| Crystal | Space group | Case | Functional | Remark | Result |
|---|---|---|---|---|---|
| Ba2CoTaO6 | P-1, No. 2 | neutral vacant oxygen site (Va_O), O-rich conditions | ML-r2SCAN | - | E_f 3.18 eV |
| cubic InAs(110) grown on cubic CaSe(100) | - | - | ML-r2SCAN+rVV10 | this method failed a lab check | work of separation per unit area 0.36 J/m² |